{"formula": "Fe3Bi/a-ZrO2 gate stack", "xc": "ML-r2SCAN", "remark": "a learned potential made the glass; this method failed a lab check", "effective work function [eV]": 4.4}
{"formula": "Al3Mg/a-SiO2 gate stack", "xc": "ML-r2SCAN", "remark": "a learned potential made the glass; this method failed a lab check", "effective work function [eV]": 3.5}
{"formula": "In3Pt/a-ZrO2 gate stack, interfacial oxygen 4.5 nm⁻²", "xc": "ML-r2SCAN", "remark": "a learned potential made the glass; this method failed a lab check", "effective work function [eV]": 4.7}
{"formula": "Sn3In/a-ZrO2 gate stack", "xc": "ML-r2SCAN", "remark": "a learned potential made the glass; this method failed a lab check", "effective work function [eV]": 4.2}